Estimates, from a fitted model

# ML-estimated atomic volume [Å³ per atom]; ML-estimated compression modulus [GPa]; ML-estimated Debye temperature [kelvins]; ML-estimated thermal expansion coefficient [ppm/K]; ML-estimated Young modulus [GPa]
Ba₂NdNb₀.₃Ta₀.₇O₆ | 15.77 130 361 7.4 150
Ca2CoMoO6 | 11.54 150 495 12.3 170
TaSnO₂ | 15.09 130 294 8.1 140
Sr₂MnBrO₂ | 19.02 60 285 15.7 80
GeH₆CF₃As₃ (P6₃/m) | 13.55 13 206 25.3 18
Pr₂CaBi₆O₁₃ | 16.16 67 272 12.0 90
CrIH₅NO₅ | 11.39 21 263 25.1 27
europium(III) hydride | 11.55 40 334 19.7 71